Calculated results with some random noise added

Within approximate HSE06, the phosphorus–carbon complex (P_N–C_Ga) in wurtzite GaN (P63mc) (remark: C_Ga–P_N(+5) may not be converged; C_Ga–P_N can rearrange into a lower defect) is found to have a pair binding energy (energy released on pairing) for C_Ga^{2+} + P_N^{+} + 2 h⁺ → (C_Ga–P_N)^{5+} of 2.7 eV.
Within approximate HSE06, the carbon–antimony complex (C_i–Sb_Si) in diamond cubic Si is found to have a pair binding energy (energy released on pairing) for Sb_Si^{+} + C_i^{+} → (Sb_Si–C_i)^{2+} of -0.48 eV.
Within approximate HSE06, the nitrogen–germanium complex (N_O–Ge_Zr) in monoclinic ZrO2 (P21/c) is found to have a pair binding energy (energy released on pairing) for Ge_Zr^{0} + N_O^{4+} → (Ge_Zr–N_O)^{4+} of 1.25 eV.